Values estimated by a neural network for real and hypothetical materials:

Cmcm Zr3AlN(001) on R-3m RbHoS2(0001)
functional: ML-r²SCAN+rVV10 with HSE06 band edges
remark: this method failed a lab check; 4f levels left out
electron barrier: 2.90 eV

Al4TeO8 in P212121
functional: ML-DFT-HSE06
predicted band gap: 4.85 eV

YbCu4Ag8 in I4/mmm
functional: ML-DFT-r2SCAN
formation energy: -0.04 eV/atom

Zn2Al2Sn in #139
functional: ML-DFT-r2SCAN
formation energy: 0.10 eV/atom